Surrogate-model predictions

{"formula": "Pt3Sn(111) on a Ta-ended Ta2AlC(0001) (211 MAX structure) substrate", "xc": "ML-r²SCAN+rVV10", "remark": "this method has passed no lab check, and failed one on pairs that react", "reversible work per unit area to separate the interface into two free surfaces [J/m2]": 4.75}
{"formula": "Sn(110) deposited on SrCl2(110)", "xc": "ML-r²SCAN+rVV10", "remark": "this method failed a lab check: work of separation", "work per unit area to separate the interface into two free surfaces [J/m2]": 0.29}
{"formula": "TiIr3(111) deposited on ZrW2(111)", "xc": "ML-r²SCAN+rVV10", "work per unit area to separate the interface into two free surfaces [J/m2]": 6.01}
{"formula": "MoSi2(110) deposited on In(001)", "xc": "ML-r²SCAN+rVV10", "work per unit area to separate the interface into two free surfaces [J/m2]": 1.72}